Estimates, from a fitted model

Columns: ML-estimated bulk modulus [gigapascals]; ML-estimated shear modulus [GPa]
CaMgTi2O6, 171, 103
NiPrSi, 103, 36.4
Eu3AsP2, 54, 32.2
PtNO3, 42.5, 23.2
Sn4F10, 24.5, 13.4
Ta0.2BW0.8, 345, 219
Ba0.22La0.78MnO2.833, 137, 72
MoNbV0.92Ta0.08, 224, 60
FeNb4S8, 82, 55
Mo6Ge5, 191, 102
Na3PO4 (sodium orthophosphate), 55, 29.1
AgCa2PO5 (Pnma), 95, 38.2
Rb24Si136, 81, 50
CaBaIF3, 39.7, 19.8
V5Tb, 103, 32.3
V9Ti3Ge6N4, 182, 93
FeW4, 324, 133
Pb2Sm2O7, 163, 71
Li4Al2SnS7, 39.0, 19.0
ordered Ta0.25Nb0.75Fe2, 219, 97
SrSn3, 40.4, 19.5
Ag3Mg3O8, 124, 62
Cu3Sn0.96Pb0.04, 113, 44.5
Ir0.8Fe0.2, 304, 177